Values estimated by a neural network for materials that may not exist (not simulated directly):

We ran ML-r2SCAN meta-GGA on the Al₂O₃–largely disordered AlIr interface, with 4.5 O/nm² at the interface (remark: a learned potential made the glass; this method failed a lab check) and found that its effective work function is 4.8 eV.
We ran ML-r2SCAN with HSE06 band edges on Ta_Hf in HfS₂ (Fd3̄m) (remark: further charges may be stable) and found that its transition level above valence band (+1/0) is 1.3 eV.
We ran ML-r2SCAN with HSE06 band edges on V_Cd in CdO₃Zr (Pnma) (remark: further charges may be stable) and found that its transition level above valence band (0/-1) is 0.8 eV.
We ran ML-r2SCAN+rVV10 on amorphous 75TeO₂·14.4Bi₂O₃·10.6Ga₂O₃ (remark: a learned potential made the glass) and found that its formation energy is -1.3 eV/atom.
We ran ML-r2SCAN with HSE06 band edges on Zr3In on Ge(111) (remark: this method failed a lab check) and found that its electron barrier is 0.5 eV.
We ran ML-r2SCAN meta-GGA on a neutral Cr vacancy in CsLuCr2O8 (P-3m1) (Cr-rich) and found that its formation energy is 10.6 eV.
When Se_Zn in Be₂Se₃Zn (Pmc2₁) is calculated with ML-r2SCAN with HSE06 band edges (remark: further charges may be stable), the transition level above valence band (+1/0) is 0.7 eV.
We ran ML-r2SCAN meta-GGA on a Cr₄Si₅V₂(010) slab (Ibam) and found that its work function is 4.6 eV.
When C₄N₆Ni (P4₂/mnm) is calculated with ML-r2SCAN meta-GGA, the mean electron effective mass is 3 electron masses.
We ran ML-r2SCAN meta-GGA on K₃S₆ScY₂ (C2) and found that its mean lattice thermal conductivity with one isotope of each element at 300 K by the Boltzmann equation in r2SCAN is 3.1 W/(m K).
We ran ML-r2SCAN meta-GGA on Sr2Rh3Ga4Sn (P-4m2) and found that its plasma frequency is 4.1 eV.
We ran ML-r2SCAN+rVV10 on monolayer SnSe on HfSiS and found that its unrelaxed work of separation is 0.4 J/m².
When amorphous C75Ca25 oxynitride with 52% N is calculated with ML-r2SCAN+rVV10 (remark: a learned potential made the glass), the formation energy is -1.6 eV/atom.
When the (100) surface of Pb2(SO4)(TeO3)2 (C2/c) (from the bulk band edges) is calculated with ML-r2SCAN meta-GGA, the ionization potential is 6.7 eV.
We ran ML-r2SCAN+rVV10 on Fd3̄m LaRh₂(111) on a P6̄m2 MoP(101̄0) substrate (remark: this method failed a lab check) and found that its work of separation is 3.1 J/m².
When Si₂Sr (P3̄m1) is calculated with ML-r2SCAN meta-GGA, the resistivity at 300 K is 29 μΩ cm.